Surrogate-model predictions

With ML-predicted HSE06, we obtain for a complex of Ga at an O site and Ge replacing an Al atom in corundum (Al2O3) a binding energy for all-neutral constituents of 3.65 eV.